# Machine-learning estimates

[ML-hybrid DFT (HSE06)] CsCB7 (P2_12_12_1): high-frequency relative permittivity = 6.64
[ML-r2SCAN+rVV10] 1L-phosphorene/Cu(110): unrelaxed W_sep = 1.67 J/m^2
[ML-DFT (r2SCAN)] Cr3RhN (Pm-3m), (110)-oriented surface: work function φ = 3.75 eV
[ML-r2SCAN with HSE06 band edges] VPd3 on Si(111), with segregated W (remark: this method failed a lab check): ΦBn = 0.63 eV
[ML-r2SCAN+rVV10] a-SiO2-CaO-Al2O3 (molar ratio 72.4:25.5:2) (remark: a learned potential made the glass): mass density (ρ) = 2.54 g cm⁻³
[ML-DFT (r2SCAN)] crystalline Au3Ta on amorphous Al2O3 (remark: a learned potential made the glass; this method failed a lab check): effective work function = 4.64 eV
[ML-DFT (r2SCAN)] Hf3Si (I4/mmm): ΔHf = -0.33 eV/atom
[ML-hybrid DFT (HSE06)] VRuRhGa (F-43m): estimated band gap = 0.00 eV
[ML-DFT (r2SCAN)] amorphous B43Si40Al17 oxide (remark: a learned potential made the glass): static dielectric constant = 4.00
[ML-r2SCAN+rVV10] Ca3(BO3)2 (Pnnm): isotope-pure κph at T = 300 K, averaged over directions (BTE, r2SCAN) = 5.9 W m⁻¹ K⁻¹
[ML-DFT (r2SCAN)] YMn2SnN (Cmcm), pair of Mn_Sn and Sn_Mn antisite defects, charge: 0: formation energy of a close antisite pair = 2.25 eV
[ML-r2SCAN+rVV10] I41/amd MoB(001) on P4/nmm NdSF(001) (remark: this method failed a lab check): ideal work of separation (W_sep) = 1.31 J/m^2
[ML-DFT (r2SCAN)] K9Na9Cr2As5P5 (P-1): electron band mass = 3.0 m₀
[ML-r2SCAN+rVV10 with HSE06 band edges] SrF2(110) [Fm-3m]/NiBr2(0001) [R-3m] heterointerface, coincidence cell 2: band offset VBM(SrF2) − VBM(NiBr2) = -1.37 eV
[ML-DFT (r2SCAN)] CaMg5Sb2N2 (P-1): B0 = 65 GPa
[ML-DFT (r2SCAN)] TeGeO4 (Cmmm), (221)-oriented surface: ionisation energy = 6.20 eV